Surrogate-model predictions for real and hypothetical materials:

| compound | space group | theory | density of electronic states at ε_F [per eV per atom] |
|---|---|---|---|
| Sc2SnGa | P4/mmm | ML-DFT-r2SCAN | 0.614 |
| Sr6InAs2 | P-62m | ML-r²SCAN+rVV10 | 0.209 |
| Ba2NiCu4O8 | Cmmm | ML-DFT-r2SCAN | 0.227 |
| Hf3VC | Cmcm | ML-DFT-r2SCAN | 0.571 |
| CaMg5Sc2 | Immm | ML-DFT-r2SCAN | 0.676 |
| La2CuPN | P21/m | ML-DFT-r2SCAN | 0.441 |
| Te13Fe3 | Amm2 | ML-DFT-r2SCAN | 0.345 |
| FeGa2 | C2/m | ML-DFT-r2SCAN | 0.320 |
| DySc2B6 | P2/c | ML-DFT-r2SCAN | 0.309 |
| Y2Ni15Cu2 | R-3m | ML-DFT-r2SCAN | 0.98 |
| Sc5HfV6 | Cm | ML-DFT-r2SCAN | 0.93 |
| AuGeTe | Pmn21 | ML-DFT-r2SCAN | 0.320 |